Estimates, from a fitted model

For each compound: ML-estimated energy gap [eV]; ML-estimated shear modulus [gigapascals]; ML-estimated high-frequency dielectric constant; ML-estimated average atomic volume [Å³]; ML-estimated bulk modulus B [GPa]
Cs4CuBi2Cl12, 2.06 7.6 3.34 31.7 15.8
CsLu3O5 (P212121), 5.05 51 3.68 15.82 97
Cu1.75Pd5.25GeSe5I, 0.92 23.3 11.7 19.62 79
Rb2.2Ti1.8Y0.88O8, 3.65 30.4 3.31 15.92 60
GePb0.2Zn0.8O2, 2.92 33.8 4.62 14.63 74
GaSb0.85Bi0.15, 0.36 31.0 16.3 28.8 58
Sr2Cu4P6SO24, 2.87 40.4 2.89 12.02 72
Ag4.5Cs0.5PO4Se (P4/nmm), 1.76 18.0 4.95 16.66 58
GeSSe, 2.55 12.1 5.6 26.3 17.9
BaAl4O0.4S6.6, 4.09 21.3 4.42 22.5 38.2
Mg3TeS2, 3.63 17.3 4.28 25.5 54
Cu1.8624Ca0.0576O0.99N0.09, 2.21 19.9 6.5 12.94 99
Hf0.9Zr0.1Se2, 1.12 23.6 8.9 24.9 36.0
Ca2ClN, 3.05 43.3 4.05 19.09 66
Ba3Er2(AsS4)4 (Pbcn), 2.42 16.0 5.2 25.4 31.6
Li2CsSb, 1.40 11.2 6.2 30.4 16.5
O1.2SnTe0.8, 0.93 24.2 7.6 20.5 48.9
Rb3In13S21, 2.26 20.0 6.0 24.1 43.8
InP0.84Sb0.16, 0.97 31.0 10.6 26.7 64
Mg3Te2Br2 (I213), 3.27 15.7 4.71 28.4 28.8
SrCuSeO5, 2.63 29.7 3.22 13.98 69
PdHfS3, 1.29 22.9 8.8 20.1 45.1
Tl2Cu2S3TeSn, 1.07 16.8 10.3 24.2 39.9
Rb0.85Cs0.15Bi3S5 (Pnnm), 1.12 16.9 9.4 28.2 28.9